Estimates from a network trained on simulations for possibly hypothetical materials (not calculations):

ML-r2SCAN on a learned potential's paths run on CuF (P4/mmm), Cu migration by the interstitial mechanism, path: the easiest finished: migration energy barrier = 0.01 eV
ML-r2SCAN meta-GGA run on trigonal Y₄NaB₄O₂N (P3̄m1) finished: shear modulus of elasticity = 88 GPa
ML-r2SCAN+rVV10 with HSE06 band edges run on antifluorite K₂Te, K-site Tm (remark: further charges may be stable; 4f levels left out) finished: charge-state transition level (+1/0) referenced to the VBM = 2.80 eV
ML-HSE06 with spin–orbit coupling run on interface of In₀.₁₂₅Al₀.₀₆₂₅Ga₀.₈₁₂₅As₀.₁₂₅Sb₀.₈₇₅ with In₀.₃₇₅Al₀.₆₂₅As₀.₁₈₇₅Sb₀.₈₁₂₅ on a (110) GaSb substrate (remark: this method failed a lab check) finished: electron barrier from In₀.₁₂₅Al₀.₀₆₂₅Ga₀.₈₁₂₅As₀.₁₂₅Sb₀.₈₇₅ into In₀.₃₇₅Al₀.₆₂₅As₀.₁₈₇₅Sb₀.₈₁₂₅ = 0.50 eV
ML-r2SCAN meta-GGA run on non-crystalline (Al₂O₃)₀.₉₂₃(MgO)₀.₀₇₇ (remark: a learned potential made the glass) finished: static dielectric constant = 8.6
ML-r2SCAN+rVV10 run on non-crystalline (B₂O₃)₀.₃₅₁(BaO)₀.₃₆₅(SiO₂)₀.₂₈₄ (remark: a learned potential made the glass) finished: formation energy per atom (E_form) = -2.89 eV/atom
ML-r2SCAN meta-GGA run on non-crystalline (MgO)₀.₇₉₆(SiO₂)₀.₁₈₄(Ga₂O₃)₀.₀₂ (remark: a learned potential made the glass) finished: static dielectric constant = 9.2
ML-r2SCAN meta-GGA run on tetragonal lanthanum rhodium uranium antimonide (LaRhUSb₂) (P4/nmm) finished: formation energy = -0.98 eV/atom
ML-r2SCAN meta-GGA run on rhombohedral BaAu₄Ga₂Al intermetallic (R3̄m), neutral Al vacancy, at the Al-rich extreme finished: ΔEf = 1.09 eV
ML-r2SCAN meta-GGA run on V₃Sn/SiGe(001) metal-semiconductor junction finished: specific interface energy γi = 0.65 J/m2
ML-r2SCAN+rVV10 run on Pb(111)/rock salt-structured ZrC(110) interface (remark: this method failed a lab check) finished: interface separation energy = 2.29 J/m2
ML-RPBE run on hexagonal InY₄N₂S (P6̄m2), (112̄2) surface plane finished: O adsorption energy (RPBE) = -2.66 eV
ML-r2SCAN with HSE06 band edges run on C7H13IO5 (C2/m), Al on C's site (remark: further charges may be stable) finished: charge-state transition level (+1/0) referenced to the VBM = 1.55 eV
ML-r2SCAN+rVV10 run on orthorhombic Rb₃AlBi₂ intermetallic (Ibam), at a temperature of 300 K finished: isotopically pure lattice thermal conductivity = 0.60 W/mK
ML-HSE06 hybrid DFT run on amorphous As75La25 oxide (remark: a learned potential made the glass) finished: estimated Eg including tail states = 4.70 eV
ML-r2SCAN+rVV10 run on double-layer Nb₂NS₂ (remark: this method failed a lab check) finished: separation energy per unit area = 0.369 J/m2
ML-r2SCAN+rVV10 run on film of Th(111) on A15 W(110) (remark: this method failed a lab check) finished: work of separation per unit area = 4.00 J/m2
ML-HSE06 with spin–orbit coupling run on interface of InGaAs (In fraction 0.8125) with GaAsSb (Sb fraction 0.375) on a (001) GaAs substrate (remark: this method failed a lab check) finished: hole barrier from In₀.₈₁₂₅Ga₀.₁₈₇₅As into GaAs₀.₆₂₅Sb₀.₃₇₅ = -0.25 eV
ML-r2SCAN meta-GGA run on orthorhombic scandium silver telluride (Sc₇Ag₂Te₂) (Imm2) finished: estimated bandgap = 0.00 eV
ML-r2SCAN meta-GGA run on non-crystalline Al₅₂Ta₅B₄₃ (remark: a learned potential made the glass) finished: formation energy per atom (E_form) = -0.01 eV/atom
ML-r2SCAN meta-GGA run on tetragonal Ni₂Cr₄Sc₂Sr₂Te₁₃ (I4/mcm), neutral Ni vacancy, at the Ni-rich extreme finished: ΔEf = 0.38 eV
ML-r2SCAN meta-GGA run on tetragonal manganese iron germanide (Mn₂FeGe) (P4/mmm), neutral Ge vacancy, at the Ge-rich extreme finished: ΔEf = 1.99 eV
ML-r2SCAN+rVV10 run on tetragonal barium bismuth oxide (Ba₅Bi₂O₂) (P4/mmm) finished: effective mass of a hole (m*h) = 0.288 mₑ
ML-r2SCAN, quasi-harmonic to first order run on Ba6ScAg2Rh2Pb (Pbam) finished: average linear CTE at 300 K (r2SCAN) = 17.0 ppm/K
ML-r2SCAN meta-GGA run on orthorhombic Ag₂GeSnS₄ (Pmn2₁) (remark: without LO-TO splitting) finished: highest Γ-point phonon frequency = 380 1/cm
ML-r2SCAN meta-GGA run on orthorhombic CuSiO₃ (Pmc2₁) finished: formation energy = -2.06 eV/atom
ML-r2SCAN+rVV10 with HSE06 band edges run on PbF₂(110) on SiC₂N₄(110) finished: hole barrier from PbF₂ into SiC₂N₄ = -0.04 eV
ML-r2SCAN meta-GGA run on monoclinic In₄Zn₅Na₂GeS₁₄ (Cc), at a temperature of 300 K finished: isotopically pure lattice thermal conductivity = 1.59 W/mK
ML-r2SCAN meta-GGA run on orthorhombic ErOsIr intermetallic (Imma), (121) surface plane finished: γ_surf = 2.28 J/m2
ML-r2SCAN with HSE06 band edges run on monoclinic yttrium bismuth oxide (Y₃BiO₃) (C2/m), Y-site Zr (remark: further charges may be stable) finished: charge-state transition level (0/−1) referenced to the VBM = 0.25 eV
ML-r2SCAN meta-GGA run on ZnB12H12 (C2/c), at 300 K finished: isotopically pure lattice thermal conductivity = 1.02 W/mK
an ML model of the study of adsorption in HSE06+D4 (starting from r2SCAN+rVV10's structures) run on hexagonal lutetium gallium carbide (LuGa₃C₃) (P6₃/mmc), (101̄0) surface plane finished: CO adsorption energy (HSE06+D4) = -1.57 eV